Neural-network predictions.

When Mg2CuBi5 (P63/mmc) is calculated with ML-r²SCAN+rVV10, the spectral extent of optical hyperbolicity is 0.00 eV.

When Ba6ZnPb3S13 (P21) is calculated with ML-r²SCAN and HSE06, the maximum clamped-film piezoelectric constant e31,f is 0.26 C/m2.